Estimates, from a fitted model

Each compound, then its ML-estimated band gap [eV]
Cu1.592Ag0.398Zn1.03Sn0.99Se4: 0.99
Na₂SrGe₂S₆: 3.00
PrTmO3 (Pnma): 5.43
Cd₂₄H₂₆N₂O₂Se₂: 2.18
Cu₁.₈Ag₀.₂ZnIn₂S₅: 1.72
Cd₀.₃₃Mg₀.₆₇Se: 3.18
Zn₀.₇₆Ca₀.₂₄O: 3.51
LaCoO2: 1.17
Mn₀.₉₇Ni₀.₀₃O: 3.77
LaZn₀.₅Cd₀.₅PO: 1.87
Zn0.01Co0.99Sb3: 0.27
Pr₄Sm₃V₃Ru₄O₂₆: 1.28
Cu₂Se₅: 0.87
Ni₀.₉Mg₀.₁O: 3.86
SrDy₂NiO₅: 2.53
RbCeCdSe₃: 2.32
CsCd₄Ga₅Se₁₂: 2.28
Ca₂MgN₂ (I4/mmm): 2.28
Ag₂ZnSiSe₄: 2.36
AsPbSe: 0.25
AgS0.94O0.06: 1.28
Nb₂Se₀.₆S₀.₄F₁₄: 4.48
Sb₄Zn₃P₂: 0.80
Cs₁.₉₆K₀.₀₄PbBr₆ (Fm3̄m): 2.24